Output of a DFT surrogate for materials that may not exist (not first-principles results)

When the (10-11) face of Dy6Sm2O11 (space group P63/mmc) is calculated with ML-r2SCAN (remark: 4f levels left out), the ionization energy is 3.54 eV.
We ran ML-r²SCAN+rVV10 on glassy Sc0.46Al0.3Hf0.24O1.62 (remark: a learned potential made the glass) and found that its density is 5.28 g/cm³.
We ran ML-r2SCAN on NaY(BF4)4 (space group P-1) and found that its energy of formation is -3.40 eV/atom.
When the (010) face of Li2AsTe3 (space group Cc) (from the bulk band edges) is calculated with ML-r²SCAN+rVV10, the ionization energy is 5.28 eV.
We ran ML-HSE06 on Tm3Nb3TeO14 (space group Pnna) (remark: 4f levels left out) and found that its predicted band gap is 4.15 eV.
When Ir(111) bonded to MgF2(100) (rutile structure) is calculated with ML-r²SCAN+rVV10 with HSE06 band edges, the electron barrier is 3.50 eV.
We ran ML-r²SCAN+rVV10 on BaCoF4 (space group Cmc21) and found that its predicted band gap is 1.91 eV.
When Pb(111) bonded to Hf-terminated SrHfO3(101) (orthorhombic perovskite structure) is calculated with ML-r²SCAN+rVV10 with HSE06 band edges, the electron barrier is 2.59 eV.